ML-DFT-r2SCAN predicts that Mg3Mn on amorphous HfO2 with 4.5 O/nm² between them (remark: a learned potential made the glass; this method failed a lab check) has an EWF of 3.38 eV.

ML-r2SCAN+rVV10 with HSE06 band edges predicts that a F-on-Te substitution (FTe) in Mg$_{3}$Te$_{2}$Se (Cc, monoclinic) (remark: further charges may be stable) has a transition level ε(0/-) measured from the VBM of 2.49 eV.

ML-DD-RSH-CAM gives a Cr-on-Sc substitution (CrSc) in ScSbTe$_{3}$ (Pnma, orthorhombic) (remark: further charges may be stable) a transition level ε(0/-) measured from the VBM of 0.88 eV.

ML-DFT-r2SCAN predicts that TiNbCP (P-6m2, hexagonal) has an average linear thermal expansion coefficient at room temperature of 6.0 ppm/K.